Machine-learning estimates, not calculations

At the surrogate r2SCAN level, F_Si + V_Si complex with charge -1 in SiC (P63mc) (4H) shows a migration energy of 5.95 eV.